A machine-learned model estimated all of the following values to approximate the stated functional; they are not calculations or measurements. Some random noise has been added.

The entry for a vacant site bordered by four Sn in substitutional positions in Ge records the estimated HSE06 cluster binding energy (isolated neutral vacancy and dopants minus the neutral cluster) as about 2.2 eV.
For a system consisting of the H_Ge substitutional defect and the Ni_i defect on neighbouring sites in SiGe (F-43m) (remark: all defects neutral), the estimated HSE06 binding energy is about 3.4 eV.
The estimated HSE06 data give the neutral-pair binding energy for the nearest-neighbour pair of one C atom in place of a host Ge atom and Zn on the Ge sublattice in SiGe (F-43m) as 0.0 eV.
According to estimated HSE06, the stepwise interstitial binding energy for the complex formed when an extra N atom between lattice sites joins a vacancy whose nearest neighbours include one S in germanium (remark: all defects neutral) equals 3.37 eV.
Result for the nearest-neighbour pair of Mg on a host lattice site and Ta on the Si sublattice in Si, estimated HSE06 level, pairing energy (isolated neutral defects minus neutral pair, positive if bound): about 2.2 eV.
[estimated HSE06] The binding energy (neutral pair relative to its separate neutral parts, positive if bound) for one Ag atom in an interstitial position as a nearest neighbour of substitutional In on the Si site in SiGe is 1.6 eV.
Within estimated HSE06, the neutral complex binding energy for the nearest-neighbour configuration of C substituting for Ge and substitutional H in germanium comes to 0.2 eV.
The estimated HSE06 result for the neutral complex binding energy of the nearest-neighbour configuration of a single Ta interstitial and a single Co interstitial in Si is 1.4 eV.
For the dopant-decorated vacancy STe3V in silicon, the total binding energy (fully separated minus clustered, neutral charge states throughout) expected from estimated HSE06 is about 11.3 eV.
The estimated HSE06 value of the pair stabilization energy (energy saved by combining two neutral defects into a neutral complex) for the Pd-on-Si substitution in the first coordination shell of the Y-on-Si substitution in SiGe is 1.22 eV.
Estimated pair binding strength (energy by which the neutral pair lies below its separate neutral constituents) for one Na atom in place of a host Ge atom paired with substitutional Au on the Si site at nearest-neighbour distance in SiGe (estimated HSE06): 1.6 eV.
For the complex formed when one Hf atom in an interstitial position joins the vacancy-dopant cluster Se4V in Si, we find the estimated HSE06 capture energy (drop in energy on adding one neutral interstitial to the neutral cluster) to be 1.0 eV.
This section concerns Sn substituting for Si and the Cd-on-Si substitution side by side in SiGe, whose binding energy (drop in energy from two distant neutral defects to one neutral pair) in estimated HSE06 is 0.2 eV.
Our estimated HSE06 estimate of the pair binding energy for substitutional Cu and substitutional Si side by side in Ge (Fd-3m) (remark: all defects neutral) is -0.2 eV.
In the case of a dopant-vacancy complex of composition ZnV in Ge (Fd-3m) with interstitial H attached, the neutral-interstitial binding energy from estimated HSE06 is 1.8 eV.
For In occupying one Ge site in the first coordination shell of the C interstitial in Ge, the neutral-pair binding energy at the estimated HSE06 level of theory is 1.19 eV.
